# Machine-learning estimates for known or invented materials (not simulated directly)

When crystalline CrW on amorphous HfO2 is calculated with ML-r2SCAN (remark: a learned potential made the glass), the unrelaxed W_sep is 3.0 J m⁻².
When a Zn₃Mn electrode on HfO₂ is calculated with ML-r2SCAN (remark: a learned potential made the glass), the unrelaxed W_sep is 0.9 J m⁻².
We ran ML-r2SCAN on CrSi3 on amorphous Al2O3 with 2 O/nm² between them (remark: a learned potential made the glass) and found that its unrelaxed W_sep is 1.9 J m⁻².
When a crystalline AgHf electrode on ZrO₂, with 2 O/nm² at the interface is calculated with ML-r2SCAN (remark: a learned potential made the glass), the unrelaxed W_sep is 3.9 J m⁻².
When a crystalline Fe electrode on HfO₂ is calculated with ML-r2SCAN (remark: a learned potential made the glass), the unrelaxed W_sep is 2.1 J m⁻².
When a NbV electrode on SiO₂ is calculated with ML-r2SCAN (remark: a learned potential made the glass), the unrelaxed W_sep is 2.4 J m⁻².
We ran ML-r2SCAN on a W₃Zr electrode on SiO₂ (remark: a learned potential made the glass) and found that its unrelaxed W_sep is 2.4 J m⁻².
When largely disordered Hf3Pb on amorphous Al2O3 with 4.5 O/nm² between them is calculated with ML-r2SCAN (remark: a learned potential made the glass), the unrelaxed W_sep is 2.9 J m⁻².